Estimated by a model fitted to DFT

Formula  Functional  Remark  Result
Im-3m Cr(110) on P-3m1 Sb2Te(0001)  ML-estimated r²SCAN+rVV10  -  ideal work of separation (W_sep) 1.78 J/m2
ThO2(111) (fluorite type) covered by Mo(110)  ML-estimated r²SCAN+rVV10  this method failed a lab check: a work of adhesion's change between two substrates  separation work 1.48 J/m2
hexagonal LaCu2(0001) grown on tetragonal ZrO2(100)  ML-estimated r²SCAN+rVV10  this method failed a lab check: work of separation  ideal work of separation (W_sep) 1.59 J/m2
cubic MgPd(110) grown on cubic K2Se(110)  ML-estimated r²SCAN+rVV10  this method failed a lab check: work of separation  ideal work of separation (W_sep) 0.74 J/m2
cubic DyH2(110) grown on orthorhombic YF3(010)  ML-estimated r²SCAN+rVV10  this method failed a lab check: work of separation  ideal work of separation (W_sep) 0.79 J/m2
monoclinic Y2Si2O7(110) grown on hexagonal WS2(0001)  ML-estimated r²SCAN+rVV10  -  ideal work of separation (W_sep) 0.3 J/m2
tetragonal BaTiO3(110) grown on tetragonal AgAuF4(110)  ML-estimated r²SCAN+rVV10  -  ideal work of separation (W_sep) 1.18 J/m2
Im-3m Li(100) on Fm-3m KBr(100)  ML-estimated r²SCAN+rVV10  this method failed a lab check: work of separation  ideal work of separation (W_sep) 0.22 J/m2
hexagonal TiSe(10-10) grown on SiO2(001) (P41212)  ML-estimated r²SCAN+rVV10  this method failed a lab check: work of separation  ideal work of separation (W_sep) 1.7 J/m2
Sc-terminated ScB2(0001) (aluminium diboride type) covered by Ag(001)  ML-estimated r²SCAN+rVV10  this method has passed no lab check, and failed one on pairs that react  separation work 2.84 J/m2
cubic ScPt3(111) grown on monoclinic Ta2O5(100)  ML-estimated r²SCAN+rVV10  this method failed a lab check: work of separation  ideal work of separation (W_sep) 1.69 J/m2
rhombohedral LiPb(10-11) grown on monoclinic Nb2Se(001)  ML-estimated r²SCAN+rVV10  -  ideal work of separation (W_sep) 1.1 J/m2
hexagonal Ti2InN(0001) grown on CsCl-type HoHg(110)  ML-estimated r²SCAN+rVV10  -  ideal work of separation (W_sep) 3.15 J/m2
CsCl-type TmTl(111) grown on orthorhombic BaAg2(011)  ML-estimated r²SCAN+rVV10  -  ideal work of separation (W_sep) 1.38 J/m2
HfO2(110) (polar orthorhombic hafnia structure) covered by Ce(111)  ML-estimated r²SCAN+rVV10  this method failed a lab check: a work of adhesion's change between two substrates  separation work 2.03 J/m2
Im-3m Cr(111) on R-3 BiI3(01-12)  ML-estimated r²SCAN+rVV10  this method failed a lab check: work of separation  ideal work of separation (W_sep) 1.79 J/m2
tetragonal ScVO4(101) grown on cubic Li2S(110)  ML-estimated r²SCAN+rVV10  -  ideal work of separation (W_sep) 0.93 J/m2
Pm-3m MgAg(100) on Im-3m Mo(110)  ML-estimated r²SCAN+rVV10  -  ideal work of separation (W_sep) 2.75 J/m2
R3m NiS(02-21) on Fm-3m Pb(100)  ML-estimated r²SCAN+rVV10  -  ideal work of separation (W_sep) 1.06 J/m2
tetragonal Hf3Si2(110) grown on tetragonal TiAl(101)  ML-estimated r²SCAN+rVV10  -  ideal work of separation (W_sep) 3.77 J/m2
rhombohedral LaAlO3(11-20) grown on rhombohedral SrCN2(01-12)  ML-estimated r²SCAN+rVV10  -  ideal work of separation (W_sep) 1.28 J/m2
IrO2(100) (rutile type) covered by NiAl(110)  ML-estimated r²SCAN+rVV10  this method has passed no lab check, and failed one on pairs that react  separation work 3.32 J/m2
cubic YIr2(100) grown on cubic TaIr3(100)  ML-estimated r²SCAN+rVV10  -  ideal work of separation (W_sep) 5.42 J/m2
cubic HfW2(110) grown on cubic ErNiSb(110)  ML-estimated r²SCAN+rVV10  this method failed a lab check: work of separation  ideal work of separation (W_sep) 3.34 J/m2